Estimated by a model fitted to DFT

We ran surrogate r²SCAN+rVV10 on Pmmm KAuO2(001) with an Im-3m V(111) overlayer (remark: this method failed a lab check: work of separation) and found that its W_sep is 0.36 J m-2.
We ran surrogate r²SCAN+rVV10 on Im-3m Na(100) with a Pmmn RuB2(001) overlayer and found that its W_sep is 1.71 J m-2.